Estimates for ideal, clean interfaces

Cmcm CaAg(010) on Pm-3m TbMg(100); ML-estimated r2SCAN+rVV10; separation work 1.49 J m-2
Pb (100) grown on TaN (10-10) (P-62m); ML-estimated r2SCAN+rVV10; separation work 2.05 J m-2
SrHfO3 (010) grown on orthorhombic CsPbBr3 (010); ML-estimated r2SCAN+rVV10; separation work 0.98 J m-2
W2B (101) grown on TaVO5 (100); ML-estimated r2SCAN+rVV10 (remark: this method failed a lab check: work of separation); separation work 2.03 J m-2
HfTe3 (001) grown on ZnFe2O4 (100); ML-estimated r2SCAN+rVV10 (remark: this method failed a lab check: work of separation); separation work 0.41 J m-2
ZrTe2 (0001) grown on BaI2 (001); ML-estimated r2SCAN+rVV10 (remark: this method failed a lab check: work of separation); separation work 0.23 J m-2
MoP (10-11) grown on LiI (110); ML-estimated r2SCAN+rVV10 (remark: this method failed a lab check: work of separation); separation work 0.91 J m-2
Tc (10-11) grown on BeO (10-10); ML-estimated r2SCAN+rVV10 (remark: this method failed a lab check: work of separation); separation work 1.53 J m-2
Fm-3m RbCl(100) on P42/mnm TiO2(100); ML-estimated r2SCAN+rVV10; separation work 0.32 J m-2
Pb (111) coating on NbSi2 (0001); ML-estimated r2SCAN+rVV10 (remark: this method has passed no lab check, and failed one on pairs that react); ideal work of separation (W_sep) 1.6 J m-2
MoSe2 (0001) grown on KBr (100); ML-estimated r2SCAN+rVV10; separation work 0.25 J m-2
Pm-3n Nb3Au(100) on Fm-3m Al(111); ML-estimated r2SCAN+rVV10; separation work 3.41 J m-2
InTe (111) grown on Sr2NBr (10-14); ML-estimated r2SCAN+rVV10 (remark: this method failed a lab check: work of separation); separation work 0.58 J m-2
Cu (110) grown on ZrB12 (100); ML-estimated r2SCAN+rVV10; separation work 3.35 J m-2
Pd2Si (11-21) grown on TiIr3 (111); ML-estimated r2SCAN+rVV10; separation work 4.13 J m-2
P63/mmc Er(0001) on Cmce CoGe2(110); ML-estimated r2SCAN+rVV10; separation work 3.61 J m-2
MgPd (111) grown on YRh2 (111); ML-estimated r2SCAN+rVV10; separation work 2.73 J m-2
R-3m SnSb2Te4(0001) on Fm-3m CdF2(110); ML-estimated r2SCAN+rVV10; separation work 0.34 J m-2
HfTe5 (010) grown on ZrTe5 (010); ML-estimated r2SCAN+rVV10; separation work 0.32 J m-2
PtSn (10-11) grown on InAs (100); ML-estimated r2SCAN+rVV10 (remark: this method failed a lab check: work of separation); separation work 1.61 J m-2
TaSb2 (10-1) grown on Pt (100); ML-estimated r2SCAN+rVV10; separation work 2.92 J m-2
PdTe (0001) grown on RuAl (100); ML-estimated r2SCAN+rVV10; separation work 3.57 J m-2
TaB2 (10-12) grown on IrGe (001); ML-estimated r2SCAN+rVV10; separation work 3.66 J m-2
Fm-3m Au(110) on Cmcm TaB(001); ML-estimated r2SCAN+rVV10; separation work 3.27 J m-2